compound, theory, remark, result
AlAs1−xPx (x = 0.5)–InxAl1−xAs (x = 0.0625) heterointerface (substrate: In0.48Ga0.52As(001)), ML-HSE06 with spin–orbit coupling, this method failed a lab check, conduction band discontinuity ΔE_c (positive if higher in In0.0625Al0.9375As) 0.28 eV
In0.1875Al0.375Ga0.4375P–Al0.1875Ga0.8125As0.4375Sb0.5625 heterointerface (substrate: GaAs(001)), ML-HSE06 with spin–orbit coupling, this method failed a lab check, conduction band discontinuity ΔE_c (positive if higher in Al0.1875Ga0.8125As0.4375Sb0.5625) 0.22 eV
In0.9375Al0.0625As0.75Sb0.25–InAs1−xPx (x = 0.1875) heterointerface (substrate: InP(001)), ML-HSE06 with spin–orbit coupling, this method failed a lab check, conduction band discontinuity ΔE_c (positive if higher in InAs0.8125P0.1875) -0.07 eV
In0.3125Al0.6875As0.375Sb0.625–CdS1−xSex (x = 0.5625) heterointerface (substrate: ZnTe(001)), ML-HSE06 with spin–orbit coupling, this method failed a lab check, conduction band discontinuity ΔE_c (positive if higher in CdS0.4375Se0.5625) -1.01 eV
In0.25Ga0.75As0.5Sb0.5–InxAl1−xAs (x = 0.9375) heterointerface (substrate: GaAs(001)), ML-HSE06 with spin–orbit coupling, this method failed a lab check, conduction band discontinuity ΔE_c (positive if higher in In0.9375Al0.0625As) -0.52 eV
InxGa1−xAs (x = 0.125)–CdxMg1−xSe (x = 0.3125) heterointerface (substrate: InP(001)), ML-HSE06 with spin–orbit coupling, this method failed a lab check, conduction band discontinuity ΔE_c (positive if higher in Cd0.3125Mg0.6875Se) 0.51 eV
Al0.6875Ga0.3125As/In0.0625Al0.5Ga0.4375As0.375Sb0.625 on In0.875Al0.125As(001), ML-HSE06 with spin–orbit coupling, this method failed a lab check, conduction band discontinuity ΔE_c (positive if higher in In0.0625Al0.5Ga0.4375As0.375Sb0.625) 0.29 eV
AlAs1−xPx (x = 0.9375)–InxGa1−xP (x = 0.625) heterointerface (substrate: InP(001)), ML-HSE06 with spin–orbit coupling, this method failed a lab check, conduction band discontinuity ΔE_c (positive if higher in In0.625Ga0.375P) 0.13 eV